| formula | space group | case | functional | remark | result |
|---|---|---|---|---|---|
| Nb2Ta5C8 | P2/m | (10-1) surface | ML-DFT-r2SCAN | - | surface energy 1.6 J/m2 |
| Sr3CoNbO7 | P1 | - | ML-DFT-HSE06 | - | estimated band gap 2.0 eV |
| hexagonal BN (0001)/trigonal Ta$_2$C (01-11) | - | - | ML-r2SCAN+rVV10 | this method failed a lab check | work of separation 0.5 J/m² |
| NiAl (110)/LiNbO$_3$ (11−20) | - | - | ML-r2SCAN+rVV10 with HSE06 band edges | - | electron barrier 0.7 eV |
| Al$_2$Cr$_9$Ru$_6$Au$_6$ | Pnnm | - | ML-DFT-r2SCAN | - | mean linear thermal expansion at 300 K 11 ppm/K |
| Y40H24N2Ni2O10 | P-1 | - | ML-r2SCAN+rVV10 | - | energy of formation -1.3 eV/atom |
| Li$_2$Co$_3$H$_4$F$_{15}$ | C2/c | - | ML-HSE06, on the structure from r2SCAN+U | - | electronic permittivity 2.3 |
| α-LaB$_3$O$_6$ | - | oxygen self-interstitial | ML-r2SCAN with HSE06 band edges | further charges may be stable | transition level above valence band (0/-1) 2.1 eV |